Surrogate-model predictions

Within ML-estimated r2SCAN+rVV10, I-42d MgGeP2(001) on P63/mmc SrCuAs(10-10) is found to have an interfacial work of separation of 1.4 J/m2.